Machine-learning estimates for possibly hypothetical materials (not first-principles results)

When orthorhombic Rb2Ce2US6 (rubidium cerium uranium sulfide) [Imm2] is calculated with ML-r2SCAN+rVV10, the m_e* is 10 mₑ.
When orthorhombic CsNb2Cl11 (cesium niobium chloride) [Cmcm] is calculated with ML-r2SCAN, the m_e* is 5 mₑ.
When trigonal AlGa3Fe2O9 (aluminum gallium iron oxide) [P3] is calculated with ML-r2SCAN, the m_e* is 20 mₑ.
When Ce2MoO6 [I-42m] is calculated with ML-r2SCAN, the m_e* is 11 mₑ.
We ran ML-r2SCAN+U on rhombohedral BaNi3Mn2O10H2 [R-3m] and found that its m_e* is 4 mₑ.
When tetragonal BaZn2Ga2N4 (barium zinc gallium nitride) [P4_2/m] is calculated with ML-r2SCAN, the m_e* is 0.23 mₑ.
When cubic RuSi64 (ruthenium silicide) [P-43m] is calculated with ML-r2SCAN, the m_e* is 0.4 mₑ.
When orthorhombic Sr3GeO [Imma] is calculated with ML-r2SCAN+rVV10, the m_e* is 0.19 mₑ.
When monoclinic ScVCl6 (scandium vanadium chloride) [C2/c] is calculated with ML-r2SCAN+U+rVV10, the m_e* is 12 mₑ.
We ran ML-r2SCAN on monoclinic NbCa2O4Cl [P2/m] and found that its m_e* is 1.2 mₑ.
We ran ML-r2SCAN+U on triclinic SrFePt2O6 [P-1] and found that its m_e* is 3 mₑ.
We ran ML-r2SCAN+rVV10 on monoclinic Ba5SrS6 (barium strontium sulfide) [C2/m] and found that its m_e* is 0.4 mₑ.
We ran ML-r2SCAN+rVV10 on triclinic NaAuI6 (sodium gold iodide) [P-1] and found that its m_e* is 0.8 mₑ.
We ran ML-r2SCAN+rVV10 on KNaGa2Ti4O12 [P-1] and found that its m_e* is 7 mₑ.
We ran ML-r2SCAN on Li6MoO6 [R-3] and found that its m_e* is 3 mₑ.
When trigonal Y2TeO6 [P321] is calculated with ML-HSE06 with spin-orbit coupling where it matters, over all directions, the m_e* is 0.6 mₑ.
We ran ML-r2SCAN on orthorhombic MgAlF5 (magnesium aluminum fluoride) [P2_12_12_1] and found that its m_e* is 0.6 mₑ.
We ran ML-r2SCAN on monoclinic Na7Y2P7O24 [P2/c] and found that its m_e* is 0.6 mₑ.
When monoclinic C32Cl32N2O3 [C2] is calculated with ML-r2SCAN+rVV10, the m_e* is 7 mₑ.
When cubic Gd2RbKCs2Fr2F12 [Fm-3m] is calculated with ML-r2SCAN, the m_e* is 0.5 mₑ.
When Bi6ZnO7(AsO4)2 [C2] is calculated with ML-r2SCAN, the m_e* is 0.7 mₑ.
When Y2MgTe4 [Pnma] is calculated with ML-r2SCAN+rVV10, the m_e* is 0.6 mₑ.
We ran ML-r2SCAN on hexagonal LaGeAsO6 [P-6c2] and found that its m_e* is 0.6 mₑ.
When monoclinic AlIn2AsP2 [P2] is calculated with ML-r2SCAN+rVV10, the m_e* is 0.13 mₑ.